# Output of a DFT surrogate for materials that may not exist

Calculations on K0.5Na0.5TaO3/BiAlO3 on AgTa0.25Nb0.75O3(001) with an ML model of a dielectric-dependent hybrid + spin-orbit coupling (remark: this method failed a lab check) yield a valence band offset (K₀.₅Na₀.₅TaO₃ relative to BiAlO₃) of -0.74 eV.
Calculations on a LaAlₓSc₁₋ₓO₃ (x = 0.75)/AgTaₓNb₁₋ₓO₃ (x = 0.25) heterostructure, strained to SrTiO₃ (001) with an ML model of a dielectric-dependent hybrid + spin-orbit coupling (remark: this method failed a lab check) yield a valence band offset (LaAl₀.₇₅Sc₀.₂₅O₃ relative to AgTa₀.₂₅Nb₀.₇₅O₃) of -0.89 eV.
With an ML model of a dielectric-dependent hybrid + spin-orbit coupling, we obtain for a SrZrO₃/BaₓSr₁₋ₓZrO₃ (x = 0.5) heterostructure, strained to K₀.₅Ag₀.₅TaO₃ (001) (remark: this method failed a lab check) a valence band offset (SrZrO₃ relative to Ba₀.₅Sr₀.₅ZrO₃) of -0.05 eV.
Calculations on an YₓBi₁₋ₓScO₃ (x = 0.5)/PbTiₓGe₁₋ₓO₃ (x = 0.5) heterostructure, strained to KTaO₃ (001) with an ML model of a dielectric-dependent hybrid + spin-orbit coupling (remark: this method failed a lab check) yield a valence band offset (Y₀.₅Bi₀.₅ScO₃ relative to PbTi₀.₅Ge₀.₅O₃) of -0.07 eV.
With an ML model of a dielectric-dependent hybrid + spin-orbit coupling, we obtain for CaSnO3/Ba0.5Ca0.5TiO3 on BaTiO3(001) (remark: this method failed a lab check) a valence band offset (CaSnO₃ relative to Ba₀.₅Ca₀.₅TiO₃) of -1.02 eV.
Calculations on a BaₓPb₁₋ₓTiO₃ (x = 0.5)/KNbO₃ heterostructure, strained to SrTiO₃ (001) with an ML model of a dielectric-dependent hybrid + spin-orbit coupling (remark: this method failed a lab check) yield a valence band offset (Ba₀.₅Pb₀.₅TiO₃ relative to KNbO₃) of 1.03 eV.
With an ML model of a dielectric-dependent hybrid + spin-orbit coupling, we obtain for NaSbO3/BiGaO3 on PbZr0.25Ti0.75O3(001) (remark: this method failed a lab check) a valence band offset (NaSbO₃ relative to BiGaO₃) of -1.50 eV.
Calculations on a Ba₀.₅Pb₀.₅Hf₀.₇₅Ti₀.₂₅O₃/KₓAg₁₋ₓTaO₃ (x = 0.5) heterostructure, strained to SrTiO₃ (001) with an ML model of a dielectric-dependent hybrid + spin-orbit coupling (remark: this method failed a lab check) yield a valence band offset (Ba₀.₅Pb₀.₅Hf₀.₇₅Ti₀.₂₅O₃ relative to K₀.₅Ag₀.₅TaO₃) of 0.57 eV.